Rough figures, taken from calculations and perturbed at random.

Next is Se in place of As or P at the interface of In0.5Ga0.5P on GaAs(001) (1.56×10¹⁴ per cm²), where approximate DFT-r2SCAN puts the E_rel (replacing As, GaAs atomic layer 3, ref. main interface site) at 0.2 eV.
According to approximate DFT-HSE06, the (0/−1) acceptor level below the conduction band for the (B_Si–C_Si) defect complex in β-trisilicon tetranitride equals 4.23 eV.
For the energy of segregation to the interface from within Si₀.₅Ge₀.₅ for O_i at the Si₀.₅Ge₀.₅/Si(001) heterointerface (1.69×10¹⁴ atoms/cm²) (remark: the alloy is an ordered stand-in), the approximate DFT-HSE06 value is about 0.05 eV.
Q: What is the approximate DFT-r2SCAN migration barrier at least along [1 0 0] for diffusion of interstitial boron in fluorite-type nickel disilicide? A: about 0.24 eV.
With approximate r²SCAN+rVV10, the unrelaxed interfacial cleavage energy for VSe₂/SnS monolayer is 0.3 J/m².
For the n-type SBH of the LaPb₃ (100)/Ba₂HfS₄ (001) interface (remark: this method failed a lab check: a barrier's change between two metals on one substrate), approximate r²SCAN+rVV10 with HSE06 band edges yields about -0.54 eV.
For the In₀.₃₇₅Al₀.₃₁₂₅Ga₀.₃₁₂₅As/Al₀.₉₃₇₅Ga₀.₀₆₂₅As interface grown on GaP₀.₅₆₂₅Sb₀.₄₃₇₅(001), the approximate HSE06 + spin-orbit coupling conduction band offset (Al₀.₉₃₇₅Ga₀.₀₆₂₅As relative to In₀.₃₇₅Al₀.₃₁₂₅Ga₀.₃₁₂₅As) is 0.0 eV.
Approximate DFT-r2SCAN puts the max. ETS over solute jumps for vacancy-mediated silver diffusion on the tantalum sublattice in WC-type tantalum(III) nitride at 1.5 eV.
[approximate r²SCAN+rVV10 with HSE06 band edges] The valence band offset (BaHCl relative to DyCl₃) for P4/nmm BaHCl(001) on Cmcm DyCl3(001) (remark: 4f levels left out) is about 1.9 eV.
In this work, the valence band offset (SrBiO₃ relative to TiNiSn) for P21/c SrBiO3(010) on F-43m TiNiSn(110) at the approximate r²SCAN+rVV10 with HSE06 band edges level is about -1.00 eV.
This section concerns an Y₂Ti₂O₇ (110)/MgTi₂O₅ (001) stack, whose interface separation energy in approximate r²SCAN+rVV10 is about 1.49 J/m².
Q: What is the approximate DFT-HSE06 pair binding energy (neutral pair from neutral constituents, energy cost of separating the pair) for the (Mg_Ga–Se_As) defect complex in GaAs (gallium monoarsenide)? A: 2.34 eV.
For diffusion of interstitial silver in fluorite-type calcium difluoride (neutral, unpaired electrons: 1), approximate DFT-HSE06 gives the migration barrier in all three dimensions as about 0.51 eV.
